# Learned estimates of DFT results for materials that may not exist (not first-principles results)

[ML-HSE] Li3Ge3Bi3TeS19 (space group #74): electronic zero-frequency reflectivity R(0) = 0.195